Machine-learning estimates, not calculations

## diamond (C), extra O atom between lattice sites paired with one Co atom in an interstitial position at nearest-neighbour distance
ML-estimated HSE06 results
binding energy (positive if they attract) (Fermi level at the conduction band's bottom): 2.16 eV

## HfZrO4 (Pc), B on Hf's site next to a vacancy of Hf, an ordered alloy
ML-predicted HSE06 results
binding energy, neutral complex from neutral partners: 1.22 eV

## quartz (SiO2) (P3221), arsenic in place of one silicon atom next to phosphorus at an oxygen site
surrogate HSE06 results
binding energy at E_F = the conduction band's bottom: 0.29 eV

## monoclinic HfO2, complex of aluminum substituting for hafnium and tellurium on the oxygen site
estimated HSE06 results
binding energy (positive if they attract) (Al_Hf(-1) + Te_O(0) → Al_Hf–Te_O(-1)): 1.7 eV

## wurtzite ZnO, nearest-neighbour configuration of P occupying one O site and one B atom in place of a host Zn atom
ML-estimated HSE06 results
binding energy associated with B_Zn(+1) + P_O(+1) → B_Zn–P_O(+2): 0.54 eV

## diamond cubic Si, substitutional Zn on the Si site adjacent to a single Cl interstitial
ML-predicted HSE06 results
binding energy (positive if they attract) (Zn_Si(-1) + Cl_i(+1) → Zn_Si–Cl_i(0)): 1.36 eV

## 3C-SiC, nearest-neighbour pair of Co substituting for C and the Ti-on-C substitution
ML-HSE06 results
binding energy (Fermi level at the valence band's top): -0.46 eV

## m-ZrO2, Ti_Zr substitutional defect and Fe on the Zr sublattice side by side
surrogate HSE06 results
binding energy (positive if they attract) (Fe_Zr(+1) + Ti_Zr(+2) → Fe_Zr–Ti_Zr(+3)): -0.08 eV

## rutile TiO2 (P42/mnm), Mg_Ti substitution paired with a Ni atom at an interstitial site
ML-HSE06 results
neutral complex dissociation energy: 4.23 eV

## ZrSiO4 (I41/amd), Be occupying one Si site paired with Sr at a site normally held by Si at nearest-neighbour distance
surrogate HSE06 results
charge-conserving binding energy for Be_Si(-2) + Sr_Si(-2) → Be_Si–Sr_Si(-4): -0.99 eV

## wurtzite GaN, S_N-Ti_Ga complex
surrogate HSE06 results
binding energy (positive if they attract) (Fermi level at the conduction band's bottom): 0.29 eV

## α-Al2O3 (R-3c), Sr on Al's site next to interstitial H
ML-HSE06 results
reaction energy gain for Sr_Al(+1) + H_i(+1) → Sr_Al–H_i(+2): 0.38 eV